Surrogate-model predictions

Formula & Method & Remark & Work of separation [J/m^2] \\
\hline
tetragonal TaAs (103)/rhombohedral NaYS$_2$ (10$\bar{1}$1) stack & estimated r2SCAN+rVV10 & this method failed a lab check: work of separation & 0.7 \\
orthorhombic FeAs$_2$ (010)/orthorhombic MoO$_3$ (100) stack & estimated r2SCAN+rVV10 & - & 0.4 \\
tetragonal TiAl (110)/orthorhombic ZnSb (100) stack & estimated r2SCAN+rVV10 & this method failed a lab check: work of separation & 1.7 \\
Pm-3m LaZn(110) on P-6m2 GaSe(0001) & estimated r2SCAN+rVV10 & this method failed a lab check: work of separation & 0.7 \\
film of Pt$_3$Sn (111) on B-terminated ZrB$_2$ (0001) & estimated r2SCAN+rVV10 & this method has passed no lab check, and failed one on pairs that react & 3.7 \\
tetragonal YSi$_2$ (101)/cubic TaN (100) stack & estimated r2SCAN+rVV10 & - & 1.8 \\
film of Zr (0001) on LiCl (110) & estimated r2SCAN+rVV10 & this method failed a lab check: a work of adhesion's change between two substrates & 0.9 \\
orthorhombic VB (001)/TiSi$_2$ (001) [Fddd] stack & estimated r2SCAN+rVV10 & - & 4.8 \\
cubic PdCu$_3$ (100)/tetragonal Cu$_2$CdGeSe$_4$ (001) stack & estimated r2SCAN+rVV10 & this method failed a lab check: work of separation & 1.7 \\
cubic VRh$_3$ (100)/cubic Ra (110) stack & estimated r2SCAN+rVV10 & - & 2.2 \\
cubic TiN (100)/cubic Au (111) stack & estimated r2SCAN+rVV10 & - & 1.6 \\
hexagonal Ru (10$\bar{1}$0)/cubic ThSe (100) stack & estimated r2SCAN+rVV10 & - & 3.6 \\